Machine-learning estimates, not calculations

Ag on Si's site next to interstitial vanadium (V, which isn't a vacancy) in diamond cubic Si [Fd-3m] was studied in estimated HSE06 hybrid DFT (remark: shallow levels aren't counted), where its (-/0) defect level above the top of the valence band equals 0.92 eV.
Sr_Hf–W_Hf in HfO2 (hafnia) [Pca2_1, orthorhombic] was studied in ML-HSE06 hybrid DFT (remark: shallow levels aren't counted), where its (2-/-) defect level above the top of the valence band equals 3.91 eV.
Within ML-estimated HSE06 hybrid DFT, S_O–O_i in monoclinic zirconium dioxide [P2_1/c, monoclinic] (remark: shallow levels aren't counted) is found to have a (4+/6+) defect level above the top of the valence band of 0.65 eV.
C_Ga–Ge_Ga in monoclinic gallium(III) oxide was studied in ML-predicted HSE06 hybrid DFT (remark: shallow levels aren't counted), where its (0/2+) defect level above the top of the valence band equals 3.93 eV.